Machine-learning estimates, not calculations

Compound, System, Theory, Kinetic barrier to long-range diffusion [eV]
monoclinic HfO2, +2 state of Cr on interstitial sites, ML-estimated r2SCAN, 3